Approximate values from a learned model for possibly hypothetical materials (not calculations)

[ML-DD-RSH-CAM] Cu6Zn3As4S12 (space group R3), F on S's site (remark: further charges may be stable): (-1/0) charge transition level above the VBM = 1.20 eV
[ML-DD-RSH-CAM] Ca4Al2Si2O11 (space group C2), Mn on Al's site (remark: further charges may be stable): (-1/0) charge transition level above the VBM = 3.98 eV